Machine-learning estimates, not calculations

zinc-blende ZnSe, C_int in charge state +4 by ML-estimated HSE06 → migration energy 1.56 eV
HfO2 [P21/c], Cr atom at an interstitial site, q = 0, monoclinic by ML-r2SCAN → migration barrier 2.59 eV